Estimates for ideal, clean interfaces

film of Ir(111) on Sc2Si2O7(110) (thortveitite structure) by estimated r2SCAN+rVV10 (remark: this method failed a lab check: a work of adhesion's change between two substrates) → W_sep 0.96 J/m2
PrMg(100)/Hf5Al3N(10-10) interface by estimated r2SCAN+rVV10 → W_sep 2.32 J/m2
Fm-3m CoSi2(110) on Pm-3m TbHg(110) by estimated r2SCAN+rVV10 → W_sep 3 J/m2
NiSb2(010)/Hf5Te4(110) interface by estimated r2SCAN+rVV10 → W_sep 1.02 J/m2
ZnP2(001)/Cs2PbCl6(100) interface by estimated r2SCAN+rVV10 → W_sep 0.33 J/m2
I4/mmm Ca4Sb2O(001) on P213 RuSi(100) by estimated r2SCAN+rVV10 → W_sep 2 J/m2
Fm-3m Mg2Ge(110) on R-3m CaCN2(01-12) by estimated r2SCAN+rVV10 → W_sep 0.65 J/m2
I-42m Cu2CdSnS4(001) on Fm-3m TbN(100) by estimated r2SCAN+rVV10 → W_sep 1.04 J/m2